Values estimated by a neural network for materials that may not exist:

| crystal | space group | method | n-type DOS effective mass [m₀] |
|---|---|---|---|
| C5H8N2O | Pc, #7 | ML-r2SCAN+rVV10 | 5.4 |
| ZnH2Se2O8 | P21/c, #14 | ML-r2SCAN | 0.51 |